single-layer tungsten diselenide supported on titanium disulfide by ML-r2SCAN+rVV10 with HSE06 band edges (remark: this method failed a lab check) → n-type Schottky barrier height 1.91 eV
single-layer palladium disulfide supported on graphite by ML-r2SCAN+rVV10 with HSE06 band edges (remark: this method failed a lab check) → n-type Schottky barrier height 0.65 eV
single-layer zirconium nitride chloride supported on Nb2CS2 by ML-r2SCAN+rVV10 with HSE06 band edges (remark: this method failed a lab check) → n-type Schottky barrier height 1.11 eV
single-layer hafnium diselenide supported on aluminum(111) by ML-r2SCAN+rVV10 with HSE06 band edges (remark: this method failed a lab check) → n-type Schottky barrier height 0.21 eV
single-layer palladium disulfide supported on platinum(111) by ML-r2SCAN+rVV10 with HSE06 band edges (remark: this method failed a lab check) → n-type Schottky barrier height 0.79 eV
monolayer PtS2 on PdBi2 by ML-r2SCAN+rVV10 with HSE06 band edges (remark: this method failed a lab check) → n-type Schottky barrier height 0.61 eV
single-layer bismuth selenide supported on titanium(0001) by ML-r2SCAN+rVV10 with HSE06 band edges (remark: this method failed a lab check) → n-type Schottky barrier height -0.41 eV
single-layer α-In2Se3 (tetrahedral indium down) supported on antimony(0001) by ML-r2SCAN+rVV10 with HSE06 band edges (remark: this method failed a lab check) → n-type Schottky barrier height 0.42 eV
single-layer tin disulfide supported on rhodium(100) by ML-r2SCAN+rVV10 with HSE06 band edges (remark: this method failed a lab check) → n-type Schottky barrier height 0.68 eV
single-layer α-In2Se3 (octahedral indium down) supported on bismuth(01-12) by ML-r2SCAN+rVV10 with HSE06 band edges (remark: this method failed a lab check) → n-type Schottky barrier height -0.43 eV
monolayer SnS2 on ZrSiS by ML-r2SCAN+rVV10 with HSE06 band edges (remark: this method failed a lab check) → n-type Schottky barrier height 0.26 eV
single-layer molybdenum diselenide supported on rhodium ditelluride by ML-r2SCAN+rVV10 with HSE06 band edges (remark: this method failed a lab check) → n-type Schottky barrier height 0.99 eV
single-layer germanium monosulfide supported on Td-MoTe2 by ML-r2SCAN+rVV10 with HSE06 band edges (remark: this method failed a lab check) → n-type Schottky barrier height 1.64 eV
single-layer indium monoselenide supported on bismuth(0001) by ML-r2SCAN+rVV10 with HSE06 band edges (remark: this method failed a lab check) → n-type Schottky barrier height 0.26 eV
monolayer arsenene on Pd(111) by ML-r2SCAN+rVV10 with HSE06 band edges (remark: this method failed a lab check) → n-type Schottky barrier height 0.99 eV
monolayer PtTe2 on Sc(0001) by ML-r2SCAN+rVV10 with HSE06 band edges (remark: this method failed a lab check) → n-type Schottky barrier height 1.00 eV